Machine-learning estimates, not calculations

{"compound": "polar orthorhombic HfO2", "space_group": "Pca2_1", "system": "complex of a substitutional boron impurity at the hafnium site and a substitutional aluminum impurity at the hafnium site", "method": "surrogate HSE06 hybrid DFT", "remark": "shallow levels aren't counted", "transition level above valence band (-2/-4) [eV]": 5.56}